ML estimates for possibly hypothetical materials (not calculations)

[ML-HSE06] K8SnGa7S16 in C2: estimated Eg = 1.44 eV